Estimates, from a fitted model

For each compound: ML-estimated volume per atom [Å³]; ML-estimated formation energy [eV/atom]
I4K2O2U 34.7, -1.91
C4Na3Se14U 25.7, -0.30
IrSi3U2 18.43, -0.71
N3PS2Th2 17.03, -1.77
O2S2Th 17.93, -2.33
Ge10Li8Np7 19.44, -0.54
O13Th 15.17, -0.54
CsUTaO6 17.86, -3.10
NpH18C14Br2O5 11.14, -0.38
F6Ga12K2O23U2 12.67, -2.56
Cs6O23U5V2 (C2/c) 18.98, -2.98
AuRbSe3Th 29.5, -1.40
InUH4C6NO6 12.32, -1.01
UGa0.2AgB4.8O11F 11.57, -2.62
Np2S5 20.9, -1.55
PuSi2C 15.18, -0.43
BaC0.96Np0.04F6 13.63, -3.00
Am2OS2 20.2, -2.66
CKNpO5 15.02, -2.50
KPuCl4S4 26.9, -1.34